Estimates, from a fitted model

ML-estimated Debye temperature [kelvins]:
Cu5SnS6, 286
La-Ga-Ni compound LaGa₂Ni₂, 228
Ti₃Sb₂ (titanium antimonide), 276
Ce₀.₂₉La₀.₇₁CrGe₃ (cerium lanthanum chromium germanide), 266
CuPd₂As₂ (copper palladium arsenide) [No. 139], 233
YSbSSeO, 231
Mo4TeSb20 [I4/m], 237
Zr-Au compound Zr₀.₉Au₀.₁, 246